However they are worded, all statements below give machine-learned estimates of the named method's results, not calculations or measurements. Some random noise has been added.

Modelling SiGe (F-43m) containing Se substituting for Si and a single F interstitial as nearest neighbours (remark: all defects neutral) with estimated HSE06, one finds that the binding energy is 1.5 eV.
Property: cluster binding energy (isolated neutral vacancy and dopants minus the neutral cluster); system: a complex of one vacancy and two Se and one Ge on adjoining lattice sites in silicon; estimated HSE06 value: 6.14 eV.
Modelling substitutional C on the N site paired with the Re_B substitutional defect at nearest-neighbour distance in bulk hexagonal BN with estimated HSE06, one finds that the binding energy (cost of moving the two defects far apart, all species neutral) is 1.9 eV.
Within estimated r2SCAN, the minimum segregation energy (interface minus semiconductor interior, at the most favourable site) for an interface between ScSi and Ge(110) containing a single Sn atom replacing Ge (remark: an idealized interface) comes to -0.1 eV.
With the estimated HSE06 functional, the pair binding energy (neutral charge states, negative if unbound) for substitutional N on the Si site paired with one Hf atom in place of a host Si atom at nearest-neighbour distance in Si (Fd-3m) works out to about 2.5 eV.
When the nearest-neighbour configuration of the Br_C substitutional defect and substitutional N on the C site in 3C-SiC is treated with estimated HSE06, the binding energy (drop in energy from two distant neutral defects to one neutral pair) is 1.6 eV.
For the LaCu2/Si(001) interface with an extra Au atom between lattice sites (remark: an idealized interface), the estimated r2SCAN dopant segregation energy (positive if the dopant prefers the semiconductor interior to every interface site) is -3.3 eV.
With exchange and correlation described by estimated r2SCAN, the interfacial work of separation for the AgMg(110)/Si-ended Ti3SiC2(0001) (312 MAX structure) boundary decorated with H impurities at 2.2e14 cm⁻² (remark: not checked against measurements) is about 1.8 J/m².
At the estimated r2SCAN level, the relaxed film-substrate work of separation for W(110) deposited over 6.4 O atoms per square nanometre on ZrC(110) (rock salt structure) (remark: not checked against measurements) is 2.6 J/m2.
Method: estimated r2SCAN; property: segregation energy (dopant energy at the best interface site minus that inside the semiconductor); structure: the Ag_i defect placed at the Ir2Si-on-Si(111) interface (remark: an idealized interface); value: -2.5 eV.
The predicted binding energy for one Ru atom in place of a host Ge atom and S on a host lattice site on neighbouring sites in germanium (remark: all defects neutral), using estimated HSE06, is 1.96 eV.
For the bulk-to-interface segregation energy for Te on the Ge sublattice at the interface that Ge(001) forms with PdCu (remark: an idealized interface), the estimated r2SCAN value is about -2.32 eV.
Checked the estimated r2SCAN segregation energy (negative when the best interface site is more stable than a site inside the semiconductor) for an interface between Ta5Si3 (relaxed from COD 1528331) and Si(111) containing the Li interstitial (remark: an idealized interface) and got -0.8 eV.
At the estimated r2SCAN level, the relaxed separation work for Au(001) in contact with NaF(001) (rock salt structure) across an interface containing 6.7 atoms of B per square nanometre (remark: not checked against measurements) is about 0.43 J/m2.
The defect-pair binding energy (all species neutral, positive for attraction) obtained with estimated HSE06 for a single Nb interstitial with the Sc_In substitutional defect as its nearest neighbour in In0.5Ga0.5As, with In and Ga in alternate (001) planes (the real alloy is mostly random) is 0.32 eV.
For a system consisting of interstitial Li at the interface of SiGe(110) with an overlayer of Cu (remark: an idealized interface), the estimated r2SCAN interface segregation energy (lowest-energy interface site minus semiconductor bulk site) is about -0.8 eV.
